ML-DFT (r2SCAN) gives MnMoO5 in C2/c (at 300 K) a κL (isotopically pure) of 6.3 W/m-K. ML-r²SCAN+rVV10 gives P6/mmm LaCu2(10-11) with a Fm-3m platinum(111) overlayer (remark: this method failed a lab check) an ideal work of separation (W_sep) of 3.95 J/m².